Values estimated by a neural network for known or invented materials (not calculations).

We ran an ML model of a dielectric-dependent hybrid with spin–orbit coupling on the interface of KNbO3 with SrZrO3 on Ba0.5Pb0.5Zr0.5Sn0.5O3(001) (remark: this method failed a lab check) and found that its conduction-band offset (second layer minus the first layer) is 2.46 eV.
When the interface of β-Ga1.75In0.25O3 with β-AlGa0.75In0.25O3 on β-In0.25Ga1.75O3(001) is calculated with an ML model of a dielectric-dependent hybrid with spin–orbit coupling (remark: this method failed a lab check), the conduction-band offset (second layer minus the first layer) is 0.65 eV.
We ran an ML model of a dielectric-dependent hybrid with spin–orbit coupling on the interface of NaTaO3 with Ca0.5Pb0.5Hf0.75Ti0.25O3 on SrTiO3(001) (remark: this method failed a lab check) and found that its conduction-band offset (second layer minus the first layer) is 0.40 eV.
When the interface of AgNbO3 with LaY0.25Sc0.75O3 on PbSn0.5Ti0.5O3(001) is calculated with an ML model of a dielectric-dependent hybrid with spin–orbit coupling (remark: this method failed a lab check), the conduction-band offset (second layer minus the first layer) is 3.29 eV.
When the interface of BiScO3 with Ba0.5Sr0.5Zr0.75Sn0.25O3 on BaTiO3(001) is calculated with an ML model of a dielectric-dependent hybrid with spin–orbit coupling (remark: this method failed a lab check), the conduction-band offset (second layer minus the first layer) is 1.21 eV.
We ran an ML model of a dielectric-dependent hybrid with spin–orbit coupling on the interface of PbZrO3 with LaScO3 on SrTiO3(001) (remark: this method failed a lab check) and found that its conduction-band offset (second layer minus the first layer) is 2.18 eV.
We ran an ML model of a dielectric-dependent hybrid with spin–orbit coupling on the interface of Y0.5Bi0.5Al0.25In0.75O3 with NaSbO3 on PbHf0.5Ti0.5O3(001) (remark: this method failed a lab check) and found that its conduction-band offset (second layer minus the first layer) is -2.73 eV.
When β-In0.25Ga1.75O3/β-Al0.25In0.25Ga1.5O3 on β-AlIn0.25Ga0.75O3(001) is calculated with an ML model of a dielectric-dependent hybrid with spin–orbit coupling (remark: this method failed a lab check), the conduction-band offset (second layer minus the first layer) is 0.18 eV.
We ran an ML model of a dielectric-dependent hybrid with spin–orbit coupling on the interface of β-In0.5Al0.5GaO3 with β-In0.5Al1.5O3 on β-Al0.5Ga1.5O3(001) (remark: this method failed a lab check) and found that its conduction-band offset (second layer minus the first layer) is 0.87 eV.
We ran an ML model of a dielectric-dependent hybrid with spin–orbit coupling on the interface of AgNbO3 with BaGe0.5Sn0.5O3 on Sr0.5Pb0.5HfO3(001) (remark: this method failed a lab check) and found that its conduction-band offset (second layer minus the first layer) is -1.19 eV.
When the interface of β-Sc0.25In0.5Ga1.25O3 with β-Ga1.75In0.25O3 on β-Al0.25In0.5Ga1.25O3(010) is calculated with an ML model of a dielectric-dependent hybrid with spin–orbit coupling (remark: this method failed a lab check), the conduction-band offset (second layer minus the first layer) is -0.08 eV.
We ran an ML model of a dielectric-dependent hybrid with spin–orbit coupling on the interface of NaSb0.25Ta0.75O3 with LaSc0.5Al0.5O3 on AgNbO3(001) (remark: this method failed a lab check) and found that its conduction-band offset (second layer minus the first layer) is 2.08 eV.